ML estimates.

Task: estimate the ML-r2SCAN+rVV10 with HSE06 band edges result for cubic MgS(100) covered by rhombohedral KPrO$_{2}$(0001) (remark: 4f levels left out).
Answer: CBM of KPrO$_{2}$ relative to MgS 4.16 eV

Q: What does ML-r2SCAN+rVV10 with HSE06 band edges give for rhombohedral RbSmS$_{2}$(0001) covered by cubic CaO(100), fit 2 (remark: 4f levels left out)?
A: The CBM of CaO relative to RbSmS$_{2}$ is -0.37 eV.

Task: estimate the ML-r2SCAN+rVV10 with HSE06 band edges result for antiferroelectric PbZrO$_{3}$(001) covered by rhombohedral Cs$_{2}$O(10$\bar{1}$4).
Answer: CBM of Cs$_{2}$O relative to PbZrO$_{3}$ -0.45 eV

Task: estimate the ML-r2SCAN+rVV10 with HSE06 band edges result for tetragonal GeO$_{2}$(100) covered by tetragonal CuGaSe$_{2}$(101).
Answer: CBM of CuGaSe$_{2}$ relative to GeO$_{2}$ 1.03 eV

Task: estimate the ML-r2SCAN+rVV10 with HSE06 band edges result for Fm-3m BaSe(100) on Pbca ZnAs(001).
Answer: CBM of BaSe relative to ZnAs 0.32 eV

Q: What does ML-r2SCAN+rVV10 with HSE06 band edges give for rhombohedral RbNdS$_{2}$(0001) covered by cubic FeS$_{2}$(100), fit 2 (remark: 4f levels left out)?
A: The CBM of FeS$_{2}$ relative to RbNdS$_{2}$ is -2.61 eV.

Q: What does ML-r2SCAN+rVV10 with HSE06 band edges give for cubic CaI$_{2}$(110) covered by tetragonal SrTiN$_{2}$(001), fit 2?
A: The CBM of SrTiN$_{2}$ relative to CaI$_{2}$ is 0.11 eV.

Q: What does ML-r2SCAN+rVV10 with HSE06 band edges give for rhombohedral Bi$_{2}$Te$_{2}$S(0001) covered by rhombohedral Sb$_{2}$Te$_{2}$Se(0001)?
A: The CBM of Sb$_{2}$Te$_{2}$Se relative to Bi$_{2}$Te$_{2}$S is 0.48 eV.

Task: estimate the ML-r2SCAN+rVV10 with HSE06 band edges result for tetragonal Ba$_{2}$ZnN$_{2}$(001) covered by cubic SrTe(100).
Answer: CBM of SrTe relative to Ba$_{2}$ZnN$_{2}$ 0.50 eV

Q: What does ML-r2SCAN+rVV10 with HSE06 band edges give for tetragonal MnF$_{2}$(110) covered by cubic CdSe(110)?
A: The CBM of CdSe relative to MnF$_{2}$ is -2.39 eV.

Task: estimate the ML-r2SCAN+rVV10 with HSE06 band edges result for tetragonal Ba$_{2}$SnO$_{4}$(001) covered by TiO$_{2}$(101) [I4$_{1}$/amd], fit 2.
Answer: CBM of TiO$_{2}$ relative to Ba$_{2}$SnO$_{4}$ -2.91 eV

Q: What does ML-r2SCAN+rVV10 with HSE06 band edges give for NaCl-type LiI(100) covered by cubic MnSe(100), fit 2?
A: The CBM of MnSe relative to LiI is -1.30 eV.

Q: What does ML-r2SCAN+rVV10 with HSE06 band edges give for tetragonal Ca$_{4}$As$_{2}$O(001) covered by cubic antiperovskite Ca$_{3}$PN(100)?
A: The CBM of Ca$_{3}$PN relative to Ca$_{4}$As$_{2}$O is 0.34 eV.

Task: estimate the ML-r2SCAN+rVV10 with HSE06 band edges result for P21/c Ba2TiO4(001) on P3221 SiO2(10-10).
Answer: CBM of Ba$_{2}$TiO$_{4}$ relative to SiO$_{2}$ -0.27 eV

Task: estimate the ML-r2SCAN+rVV10 with HSE06 band edges result for hexagonal CdSe(11$\bar{2}$0) covered by hexagonal MnTe(0001).
Answer: CBM of MnTe relative to CdSe 0.67 eV

Q: What does ML-r2SCAN+rVV10 with HSE06 band edges give for Fm-3m LaN(100) on Pa-3 RuS2(100)?
A: The CBM of LaN relative to RuS$_{2}$ is 0.08 eV.